Properties predicted by machine learning for possibly hypothetical materials.

Calculations on non-crystalline SnO2-In2O3-GeO2-SiO2 (20.6 mol% GeO2, 14.3 mol% In2O3 and 8 mol% SiO2, balance SnO2) with ML-r2SCAN+rVV10 (remark: a learned potential made the glass) yield a density of 6.01 g/cm³.
With ML-DFT-r2SCAN, we obtain for the (0001) surface of CaHf2Re6 (space group P63/mmc) a work function of 2.54 eV.
Calculations on C18H17ClO2S (space group P-1) with ML-r2SCAN+rVV10 yield a mean electron mass of 7.7 electron masses.
Calculations on monolayer ZrS2 on TiN(110) with ML-r2SCAN+rVV10 yield a unrelaxed work of separation of 1.72 J/m².
With ML-DFT-r2SCAN, we obtain for Sb on Cd2SeTe(001) an interface energy of 0.56 J/m².
With ML-DFT-r2SCAN, we obtain for a (0001)-oriented surface of hexagonal LuW2C3 (space group P63/mmc) a work function of 2.96 eV.
With ML-r2SCAN+D3, we obtain for amorphous As39Ge7Se54 (remark: a learned potential made the glass) a formation energy of -0.04 eV/atom.
With ML-DD-RSH-CAM, we obtain for the Sb_Ge defect in orthorhombic Ge2SiS6 (space group Fdd2) (remark: further charges may be stable) a transition level above valence band (0/-1) of 2.57 eV.